Machine-learning estimates, not calculations

Compound, Theory, Remark, Work of separation [J/m²]
bcc tantalum (100) on a rhombohedral lanthanum aluminate (01-12) substrate, estimated r²SCAN+rVV10, this method failed a lab check: work of separation, 1.8
Pmn21 WTe2(001) on Fm-3m Rb2O(110), estimated r²SCAN+rVV10, this method failed a lab check: work of separation, 0.5
P63/mmc V2AlC(10-10) on Pnma GeS(100), estimated r²SCAN+rVV10, this method failed a lab check: work of separation, 1
AgMg(110) on OsB2(110) (ruthenium diboride structure), estimated r²SCAN+rVV10, "this method has passed no lab check, and failed one on pairs that react", 2.7
orthorhombic calcium bromide (010) on a tetragonal barium trisulfide (100) substrate, estimated r²SCAN+rVV10, -, 0.8
cubic vanadium nitride (100) on an orthorhombic barium metaplumbate (001) substrate, estimated r²SCAN+rVV10, this method failed a lab check: work of separation, 3.3
cubic PdCu3 (100) on an α-Bi2Ti4O11 (100) substrate, estimated r²SCAN+rVV10, this method failed a lab check: work of separation, 0.7
orthorhombic ditungsten carbide (010) on a tetragonal Zr9S2 (101) substrate, estimated r²SCAN+rVV10, -, 4.8
tetragonal yttrium disilicide (001) on a perovskite neodymium scandate (101) substrate, estimated r²SCAN+rVV10, this method failed a lab check: work of separation, 1.5
cubic lithium bromide (110) on an orthorhombic red lead (100) substrate, estimated r²SCAN+rVV10, -, 0.6
P63/mmc Ti2GaC(0001) on Cmcm Fe3Al2Si4(001), estimated r²SCAN+rVV10, -, 4.3
C15 PrMg2 (111) on a cubic Sc3InN (100) substrate, estimated r²SCAN+rVV10, -, 1.9